Compound; Theory; Result
BaWO4(001) [I4_1/a] grown on TlF(100) [Pbcm], coincidence cell 2; ML-r2SCAN+rVV10 with HSE06 band edges; valence band step from TlF to BaWO4 -1.62 eV
Pbcm PbO(100) on Fd-3m Ge(100); ML-r2SCAN+rVV10 with HSE06 band edges; valence band step from Ge to PbO -1.75 eV